Approximate values: calculated results with some random noise added.

Q: What is the approximate r²SCAN E<sub>seg</sub> (relative to bulk Si<sub>0.75</sub>Ge<sub>0.25</sub>) for C in place of Ge or Si at the interface of Si0.75Ge0.25 on Si(001) (0.42×10¹⁴ per cm²) (remark: the alloy is an ordered stand-in)? A: about -0.08 eV.
The approximate HSE06 + spin-orbit coupling functional places the hole barrier from In<sub>0.875</sub>Al<sub>0.125</sub>As<sub>0.1875</sub>P<sub>0.8125</sub> into In<sub>0.125</sub>Al<sub>0.125</sub>Ga<sub>0.75</sub>As for In<sub>0.875</sub>Al<sub>0.125</sub>As<sub>0.1875</sub>P<sub>0.8125</sub>/In<sub>0.125</sub>Al<sub>0.125</sub>Ga<sub>0.75</sub>As, coherently strained to (001)-oriented InP at about -0.54 eV.
For a system consisting of cobalt in platinum at 850 K, the approximate r²SCAN grain boundary segregation free energy is 0.31 eV.
According to approximate HSE, the transition level ε(-/0) measured down from the CBM for a Zr-on-Al substitution in w-aluminium nitride equals about -0.17 eV.
The short answer is that the approximate HSE06 + spin-orbit coupling hole barrier from Cd<sub>0.0625</sub>Mg<sub>0.9375</sub>S into Hg<sub>0.5</sub>Zn<sub>0.5</sub>S for Cd<sub>x</sub>Mg<sub>1−x</sub>S (x = 0.0625)/Hg<sub>x</sub>Zn<sub>1−x</sub>S (x = 0.5), coherently strained to (110)-oriented GaAs is about -1.32 eV.
The value we adopt for the approximate HSE pair binding energy (isolated defects minus complex) for (Be<sub>Si</sub>-Sc<sub>Si</sub>)′′′ formed from Be<sub>Si</sub>′′ + Sc<sub>Si</sub>′ of Be on Si's site next to Sc on Si's site in 4H-SiC (P63mc) (remark: Be_Si–Sc_Si can rearrange into a lower defect) is -1.00 eV.
According to approximate r²SCAN+rVV10 with HSE06 band edges, the electron barrier from Mo<sub>0.75</sub>W<sub>0.25</sub>Se<sub>2</sub> into HfS<sub>2</sub> for a bilayer with HfS<sub>2</sub> on top of Mo<sub>x</sub>W<sub>1−x</sub>Se<sub>2</sub> (x = 0.75) equals -1.8 eV.
The 3D migration energy barrier E<sub>m</sub> for diffusion of Ta-site Re via Ta vacancies in bcc elemental tantalum, according to approximate r²SCAN, is 2.8 eV.
Based on approximate r²SCAN (VASP, unrelaxed, k points: 4), the segregation energy relative to the bulk for the Se-on-Si defect in atomic layer 2 (site 2, next to 4 Si atoms) of the Si/amorphous Ni<sub>0.50</sub>Si<sub>0.50</sub> junction, sample 4 is estimated at about -1.5 eV.
If approximate r²SCAN is used for diffusion of interstitial Sb in zinc-blende ZnSe (triply positive), the resulting 3D migration energy barrier E<sub>m</sub> is 0.7 eV.
The pair binding energy (isolated defects minus complex) for neutral pair from neutral constituents obtained with approximate HSE for N on P's site next to Zn on In's site in zinc-blende InP (F-43m) is -0.1 eV.
The approximate r²SCAN+rVV10 with HSE06 band edges number for the hole barrier from MgTiO<sub>3</sub> into CdS of rhombohedral MgTiO<sub>3</sub>(10-14) on top of cubic CdS(110) is -1.9 eV.
The short answer is that the approximate r²SCAN pair binding energy (isolated defects minus complex) for (Be<sub>Ga</sub>-Li<sub>Ga</sub>)<sup>×</sup> formed from Be<sub>Ga</sub><sup>×</sup> + Li<sub>Ga</sub><sup>×</sup> for Be on Ga's site next to Li on Ga's site in wurtzite GaN (P63mc) (remark: the host may rearrange around Be_Ga–Li_Ga(0)) is 0.6 eV.
